Surrogate-model predictions

{"compound": "NbO(100)/Zr₃Al₃C₅(0001) stack", "method": "ML-r2SCAN+rVV10", "work of separation W_sep [J/m²]": 3.2}
{"compound": "CoPt(001)/Au(111) stack", "method": "ML-r2SCAN+rVV10", "work of separation W_sep [J/m²]": 3.42}
{"compound": "Pt(001) on TiO₂(110) (brookite structure)", "method": "ML-r2SCAN+rVV10", "remark": "this method failed a lab check: a work of adhesion's change between two substrates", "work of separation W_sep [J/m²]": 1.07}
{"compound": "fcc Co(110)/LaOS(201) stack", "method": "ML-r2SCAN+rVV10", "remark": "this method failed a lab check: work of separation", "work of separation W_sep [J/m²]": 1.78}
{"compound": "Mo₂N(001)/MgRh₂O₄(100) stack", "method": "ML-r2SCAN+rVV10", "remark": "this method failed a lab check: work of separation", "work of separation W_sep [J/m²]": 3.5}
{"compound": "NiAl(111)/BaO₂H₂(001) stack", "method": "ML-r2SCAN+rVV10", "remark": "this method failed a lab check: work of separation", "work of separation W_sep [J/m²]": 1.49}
{"compound": "Rh₂P(110)/Li(110) stack", "method": "ML-r2SCAN+rVV10", "work of separation W_sep [J/m²]": 2.6}
{"compound": "WB(001)/LaH₂(110) stack", "method": "ML-r2SCAN+rVV10", "work of separation W_sep [J/m²]": 1.91}
{"compound": "Pm-3m BaMoO3(100) on Cmcm AgCuS(010)", "method": "ML-r2SCAN+rVV10", "remark": "this method failed a lab check: work of separation", "work of separation W_sep [J/m²]": 0.99}
{"compound": "Ti₂GaN(0001)/Sm₂O₂S(0001) stack", "method": "ML-r2SCAN+rVV10", "remark": "this method failed a lab check: work of separation", "work of separation W_sep [J/m²]": 2.74}
{"compound": "CaIr₂P₂(101̄0)/OsSi(100) stack", "method": "ML-r2SCAN+rVV10", "work of separation W_sep [J/m²]": 3.49}
{"compound": "CoCr₂O₄(100)/tetragonal ZrO₂(001) stack", "method": "ML-r2SCAN+rVV10", "work of separation W_sep [J/m²]": 2.48}